Q: What does ML-DFT (r2SCAN) give for Zr2TaZn6Pt2Rh (R-3m, no. 166)?
A: The θ_D is 319 K.

Task: estimate the ML-DFT (r2SCAN) result for MgTaRuZn (Pmmm, no. 47).
Answer: optical absorption per unit volume of a small spherical particle in water between 400 and 700 nm 12.1 μm²/μm³

Q: What does ML-hybrid DFT (HSE06) give for Zn3CdSe2S2 (Pmn2_1, no. 31)?
A: The Δn is 0.022.

Task: estimate the ML-hybrid DFT (HSE06) result for BaSrCaO3 (P3, no. 143).
Answer: sub-gap reflectivity R 0.091

Task: estimate the ML-DFT (r2SCAN) result for Sc16Al6In3Ga4Ag2Pd (R-3m, no. 166).
Answer: atomisation energy per atom including spin-orbit effects 4.08 eV atom⁻¹

Task: estimate the ML-r²SCAN+rVV10 with HSE06 band edges result for NaRhO2(0001) contacted by TaSi2(10-10) (remark: this method failed a lab check).
Answer: hole Schottky barrier 2.01 eV

Q: What does ML-r²SCAN shifted to the HSE06 gap give for CaCH2SO3 (Pnma, no. 62)?
A: The zero-frequency electronic refractive index is 1.70.

Q: What does ML-r²SCAN+rVV10 give for Ba5Y3Te8 (R-3m, no. 166)?
A: The CIELAB lightness L* is 45.0.

Task: estimate the ML-r²SCAN+rVV10 with HSE06 band edges result for a Pb substitutional in arsenic (Cmce, no. 64) (in the growth regime where the defect forms most readily) (remark: further charges may be stable).
Answer: formation energy E_f of the defect with charge 0 for a Fermi level at the top of the valence band 0.88 eV

Task: estimate the ML-r²SCAN+rVV10 shifted to the HSE06 gap result for KSbH2Br8 (P-1, no. 2).
Answer: refractive index at 589 nm 2.12

Task: estimate the ML-r²SCAN+rVV10 result for PdMo6Te6 (C2, no. 5).
Answer: optical reflectivity R at 633 nm 43.8 %

Q: What does ML-DFT (r2SCAN) give for CsNbB2O6 (Pmn2_1, no. 31)?
A: The universal anisotropy index (5G_V/G_R + K_V/K_R − 6) is 3.9.

Q: What does ML-r²SCAN+rVV10 give for In6GaBi2 (C2/m, no. 12)?
A: The density of states at the Fermi level is 0.429 per eV per atom.

Q: What does ML-r²SCAN shifted to the HSE06 gap give for Ni3KAs2O8 (P-1, no. 2)?
A: The E_onset (direct absorption, α = 1/μm) is 2.98 eV.

Q: What does ML-r²SCAN+rVV10 give for Co5SiP2 (Amm2, no. 38)?
A: The reflectivity at the dip wavelength is 44.2 %.

Q: What does ML-DFT (r2SCAN) give for bismuth(III) telluride (I4_1/amd, no. 141) (calculated at 300 K)?
A: The percentage contribution of four-phonon processes to the scattering of heat-carrying phonons is 9.5.

Q: What does ML-DFT (r2SCAN) give for ScAg8In2 (C2/m)?
A: The interband contribution to ε_2 at 3 eV is 9.3.

Task: estimate the ML-DFT (r2SCAN) result for Cu3B6S5 (P-3m1, no. 164).
Answer: Im(ε) at 633 nm 1.9

Task: estimate the ML-DFT (r2SCAN) result for Sr2Eu2Nb3Cl3O10 (Pbca, no. 61).
Answer: estimated direct-gap volume deformation potential a_V 1.17 eV

Task: estimate the ML-r²SCAN+rVV10 result for La9Nd2YSb12 (Cmmm, no. 65).
Answer: formation energy E_f calculated with spin–orbit coupling (SOC) -1.49 eV atom⁻¹

Task: estimate the ML-r²SCAN+rVV10 result for Y0.35Al0.26Zr0.2Hf0.19O1.695 glass (remark: a learned potential made the glass).
Answer: mean bond distance 2.131 Å

Q: What does ML-DFT (r2SCAN) give for Ba3CaN2F2 (Cm, no. 8)?
A: The phonon cut-off frequency ν_max is 487 cm⁻¹.

Task: estimate the ML-DFT (r2SCAN) result for Ta3Zn4W (P4/mmm, no. 123).
Answer: C13 143 GPa

Task: estimate the ML-DFT (r2SCAN) result for NaLaRh2O6 (Pmn2_1, no. 31).
Answer: θ_D 466 K

Q: What does ML-DFT (r2SCAN) give for Na3Ti4Co4Cu3Sb7 (R3, no. 146)?
A: The atomic volume is 18.7 Å3/atom.

Q: What does ML-DFT (r2SCAN) give for InZnMo4 (Cmc21)?
A: The ρ_calc is 9.6 g cm⁻³.

Task: estimate the ML-DFT (r2SCAN) result for HfCo8Zn3 (P3m1).
Answer: estimated band gap with SOC 0.00 eV

Task: estimate the ML-DFT (r2SCAN) result for Au4SO5 (I4/m, no. 87).
Answer: lattice vibrational free energy at 50 K 63.4 meV atom⁻¹

Q: What does ML-r²SCAN+rVV10 give for Ac5Se2S3Cl5 (P2_1/c, no. 14)?
A: The estimated lowest direct bandgap is 2.85 eV.

Q: What does ML-r²SCAN+rVV10 give for Cs4P3 (Cmcm)?
A: The net spin moment is 0.015 μB/atom.

Q: What does ML-r²SCAN+rVV10 shifted to the HSE06 gap give for P20H10O4 (P-1, no. 2)?
A: The optical birefringence (λ → ∞) is 0.227.

Task: estimate the ML-r²SCAN+rVV10 shifted to the HSE06 gap result for Rb3Ba2US6 (C2/m, no. 12).
Answer: Abbe number V_d 15.7